Surrogate-model predictions

ML-predicted r2SCAN+rVV10 run on film of R-3m Ti8C5(01-12) on Fm-3m titanium nitride (100) finished: work of separation = 4.3 J/m^2
ML-predicted r2SCAN+rVV10 run on thallium(0001) on top of zinc aluminate (001) (spinel structure) (remark: this method failed a lab check: a work of adhesion's change between two substrates) finished: work of separation = 0.5 J/m^2